Source of all values: a machine-learned model estimating the named method's output, not calculations or measurements. Some random noise has been added.

For F at an interstitial site at the interface of ScPd₂Ga on Si(001) (remark: an idealized interface), ML-r2SCAN meta-GGA gives the segregation energy per atom (most stable interface position minus a position inside the semiconductor) as -1.5 eV.
ML-r2SCAN meta-GGA best-site segregation energy for an interstitial Ti atom where Au₃Zn meets Si(111) (remark: an idealized interface): about -1.2 eV.
The ML-r2SCAN meta-GGA result for the segregation energy (minimum dopant energy over interface sites minus its energy within the semiconductor) of an extra Cr atom between lattice sites at the Si(001) face beneath a layer of a-CaO (remark: an idealized interface; a learned potential made the glass) is 0.2 eV.
For reference, the ML-r2SCAN meta-GGA dopant segregation energy for the NbPtSi/Si(001) heterointerface hosting interstitial H (remark: an idealized interface) is -0.9 eV.
We report the ML-r2SCAN meta-GGA segregation energy per atom (most stable interface position minus a position inside the semiconductor) for an interface between a-La₀.₈Si₀.₂O₁.₆ and Si(001) containing an extra Ag atom between lattice sites (remark: an idealized interface; a learned potential made the glass) as -0.3 eV.
The ML-r2SCAN meta-GGA functional places the interface segregation energy (lowest-energy interface site minus semiconductor bulk site) for the P-on-Si substitution at the boundary between Si(111) and a film of Au₃Zn (remark: an idealized interface) at about -0.9 eV.
In this work, the best-site segregation energy for interstitial O at the Si(001) face beneath a layer of CaGe (remark: an idealized interface) at the ML-r2SCAN meta-GGA level is about -2.1 eV.
The ML-r2SCAN meta-GGA prediction for the segregation energy per dopant atom of Os on Ge(110) with interstitial Al at the interface (remark: an idealized interface) is about -3.1 eV.
The best-site segregation energy (interface minus semiconductor interior) for F at an interstitial site at the plane of contact between LaSi₂ (ThSi2 type) and SiGe(001) (remark: an idealized interface), according to ML-r2SCAN meta-GGA, is -1.8 eV.
If ML-r2SCAN meta-GGA is used for interstitial Pd where Sc₅Si₃ meets Si(111) (remark: an idealized interface), the resulting interfacial segregation energy (energy at the preferred interface site, taking the semiconductor interior as zero) is -1.99 eV.
Going by ML-r2SCAN meta-GGA, the segregation energy (dopant energy at the best interface site minus that inside the semiconductor) for substitutional Se on the Si site at the junction of Bi and Si(001) (remark: an idealized interface) should be -2.0 eV.
